CsMnNi$_9$Sb$_{17}$Pd [No. 123] by ML-r2SCAN → predicted band gap 0.00 eV
Pt$_3$TiCu$_2$ [No. 99], Pt vacancy diffusion, path: the easiest by ML-r2SCAN on a learned potential's paths → migration barrier 1.43 eV
B [No. 166], substitutional Si dopant by ML-HSE06 (remark: further charges may be stable) → transition level above valence band (+1/0) 1.26 eV
melt-quenched amorphous Ta-La-Si-Se (27 at.% La, 9 at.% Si and 9 at.% Se, balance Ta) by ML-r2SCAN (remark: a learned potential made the glass) → static dielectric constant 19.4